Task: estimate the ML-r2SCAN+rVV10 result for HgSnSe (R3m, No. 160) (remark: without LO-TO splitting).
Answer: top optical phonon 190 cm⁻¹